# ML estimates (not calculations)

ML-r²SCAN+U run on BaMnF4 (I41/a), (001) surface, from the bulk band edges finished: EA = 1.91 eV
ML-r2SCAN run on bismuth niobate (BiNbO₄) (Pnc2, #30), (0 1 0) face, from the bulk band edges finished: EA = 3.72 eV
ML-r2SCAN run on Sr₅Cu₂O₁₀(0001) surface (P6₃/mmc, #194), from the bulk band edges finished: EA = 3.54 eV
ML-r²SCAN+rVV10 run on Pb₁₄H₂₈Al₂O₂₀(1 1 2) surface (P1̄, #2), from the bulk band edges finished: EA = 2.57 eV
ML-r2SCAN run on Ca9Tl5In3Te12S3 (C2/c), (001) surface, from the bulk band edges finished: EA = 3.04 eV
ML-r²SCAN+rVV10 run on Cs₂PtBr₃Cl(1 1 0) surface (P4/mmm, #123), from the bulk band edges finished: EA = 2.76 eV
ML-r2SCAN run on nickel chromate (NiCrO₄) (Cmcm, #63), (0 1 1) face, from the bulk band edges finished: EA = 5.98 eV
ML-HSE06 run on SiNCl(0 1 0) surface (Pmn2₁, #31), from the bulk band edges finished: EA = 1.99 eV
ML-r2SCAN run on Ba₂CaTeO₆(1 0 0) surface (F4̄3m, #216), from the bulk band edges finished: EA = 0.87 eV
ML-r2SCAN run on Li2PbO2 (Immm), (101) surface, from the bulk band edges finished: EA = 1.91 eV
ML-r²SCAN+U run on La₂MgO₃F₂(0 1 0) surface (Cccm, #66), from the bulk band edges finished: EA = 1.11 eV
ML-r²SCAN+rVV10 run on K₃Bi₂Br₉(011̄4) surface (P3̄m1, #164), from the bulk band edges finished: EA = 3.60 eV
ML-r2SCAN run on Li₂CuPO₄(0 1 0) surface (Pmn2₁, #31), from the bulk band edges finished: EA = 1.89 eV
ML-HSE06 run on Ba₂Re₆S₁₁(112̄0) surface (R3̄c, #167), from the bulk band edges finished: EA = 2.64 eV
ML-HSE06 run on MgAlSN(1 0 0) surface (Pca2₁, #29), from the bulk band edges finished: EA = 1.83 eV
ML-r2SCAN run on Ga₄SnO₈(7 1 1̄) surface (C2/m, #12), from the bulk band edges finished: EA = 5.69 eV
ML-r²SCAN+U run on Si₂HfO₅(101̄1) surface (R3̄m, #166), from the bulk band edges finished: EA = 2.50 eV
ML-r2SCAN run on Sr₄SbAsO(101̄0) surface (P321, #150), from the bulk band edges finished: EA = 0.95 eV
ML-r2SCAN run on Cd3Sn2O7 (Cmc21), (100) surface, from the bulk band edges finished: EA = 4.90 eV
ML-HSE06 run on Ca₂MgNi₂O₅(1 1 1) surface (P1̄, #2), from the bulk band edges finished: EA = 0.84 eV
ML-r2SCAN run on KY(SeO3)2 (Pnma), (001) surface, from the bulk band edges finished: EA = 1.52 eV
ML-r2SCAN run on AcNbO₄(1 0 1) surface (I4₁/a, #88), from the bulk band edges finished: EA = 0.76 eV
ML-r²SCAN+U run on BaFe₂(P₂O₇)₂(0 0 1) surface (P1̄, #2), from the bulk band edges finished: EA = 5.63 eV
ML-HSE06 run on Zn₅Ta₄O₁₅(0001) surface (P3̄m1, #164), from the bulk band edges finished: EA = 3.21 eV
ML-r2SCAN run on Tl₂In₂B₂P₄O₁₆(OH)₂(0 0 1) surface (P1̄, #2), from the bulk band edges finished: EA = 2.53 eV
ML-r2SCAN run on AcGaTeO₆(101̄1) surface (P3̄1c, #163), from the bulk band edges finished: EA = 3.42 eV
ML-HSE06 run on Gd₂NF₃(1 0 0) surface (Pbcn, #60), from the bulk band edges finished: EA = 1.16 eV
ML-HSE06 run on Sr₃Hf₂Se₇(1 0 1) surface (I4/mmm, #139), from the bulk band edges finished: EA = 3.94 eV
ML-r2SCAN run on Sr₃B₂N₄(0 1 1) surface (P2₁2₁2₁, #19), from the bulk band edges finished: EA = -0.04 eV
ML-HSE06 run on Ba3(PO4)2 (R-3m), (0001) surface, from the bulk band edges finished: EA = -1.63 eV
ML-r2SCAN run on BaNi₃Se₄(0 1 0) surface (P2, #3), from the bulk band edges finished: EA = 4.52 eV
ML-r²SCAN+rVV10 run on Hg3MgS4 (I-42m), (321) surface, from the bulk band edges finished: EA = 5.41 eV